ML estimates (not first-principles results)

## Sn5Cd2Mg3Li10Se20 (P31c)
ML-r2SCAN results
electronic permittivity by r2SCAN: 5.37

## In8Hg4CuAg4Li3S20 (I-4)
ML-r2SCAN results
electronic permittivity by r2SCAN: 7.19